Approximate values: calculated results with some random noise added.

In the approximate r²SCAN description of the boron–beryllium complex (B_C–Be_C) in diamond (C), the ε(1−/2−) − Ev is 2.7 eV.
Approximate HSE06 puts the ε(3+/2+) − Ev for the aluminum–nitrogen complex (Al_In–N_O) in bixbyite In₂O₃ (No. 206) (remark: the host may rearrange around Al_In–N_O(+3)) at about 1.2 eV.
The short answer is that the approximate r²SCAN ε(1−/2−) − Ev for the boron–vacancy complex (B_Ge–V_Si) in zinc-blende Si₀.₅Ge₀.₅ (No. 216, ordered arrangement of the alloy atoms) is about 1.09 eV.
In approximate r²SCAN, the ε(2−/3−) − Ev associated with the lithium–magnesium complex (Li_Al–Mg_Al) in wurtzite AlN is 2.6 eV.
The approximate PBE0 prediction for the acceptor ionization energy (0/1−) of the titanium–hydrogen complex (Ti_Si–Hᵢ) in beta-Si₃N₄ is about 3.26 eV.
Question: For the gallium–yttrium complex (Ga_Hf–Y_Zr) in ordered Hf₀.₅Zr₀.₅O₂ (No. 7, ordered arrangement of the alloy atoms) (remark: Ga_Hf–Y_Zr(-4) can rearrange into a lower defect; some electrons of Ga_Hf–Y_Zr(-4) may be the host's own; the host may rearrange around Ga_Hf–Y_Zr(-4)), what is the ε(2−/4−) − Ev in approximate r²SCAN? Answer: 5.2 eV.
If you need the ε(2−/4−) − Ev for Hf on Si's site next to a vacancy of Si in β-Si3N4 (P63/m) (remark: the host may rearrange around Hf_Si–v_Si(-2); Hf_Si–v_Si(-4) may not be converged; Hf_Si–v_Si can rearrange into a lower defect), approximate HSE06 gives 3.84 eV.
For reference, the approximate r²SCAN ε(1+/0) − Ev for P on Si's site next to P on Si's site in diamond cubic Si (Fd-3m) is about 0.68 eV.
Entry for the tungsten–vacancy complex (W_Hf–V_O) in ordered Hf₀.₅Zr₀.₅O₂ (No. 7, ordered arrangement of the alloy atoms): approximate PBE0 ε(0/2−) − Ev = 5.08 eV.
System: the vacancy–hydrogen complex (V_B–Hᵢ) in c-BAs; functional: approximate r²SCAN; acceptor ionization energy (0/1−): about 0.23 eV.
Approximate HSE06 ε(2+/0) − Ev for the oxygen–oxygen complex (O_N–O_N) in hexagonal GaN: about 3.33 eV.
Approximate r²SCAN predicts the acceptor ionization energy (0/1−) for the selenium–hydrogen complex (Se_S–Hᵢ) in 2H-MoS₂ (No. 194) to be about 0.72 eV.
Property: ε(0/2−) − Ev; system: the aluminum–copper complex (Al_Si–Cuᵢ) in alpha-quartz SiO₂ (No. 154) (remark: the host may rearrange around Al_Si–Cu_i(-2)); approximate HSE06 value: 7.86 eV.
Modelling the sulfur–zinc complex (S_N–Zn_Al) in wurtzite AlN (remark: at or just beyond a band edge in HSE06) with approximate r²SCAN, one finds that the acceptor ionization energy (0/1−) is 3.97 eV.
What does approximate HSE06 give for the ε(0/2−) − Ev of the phosphorus–phosphorus complex (P_Si–P_Si) in ZrSiO₄ (No. 141)? about 5.69 eV.
Next is an oxygen divacancy (V_O–V_O) in bixbyite Sc₂O₃, where approximate PBE0 puts the ε(1+/0) − Ev at about 5.15 eV.
Next is the carbon–yttrium complex (C_O–Y_Al) in alpha-Al₂O₃ (remark: the host may rearrange around C_O–Y_Al(+2)), where approximate PBE0 puts the ε(2+/1+) − Ev at 3.35 eV.
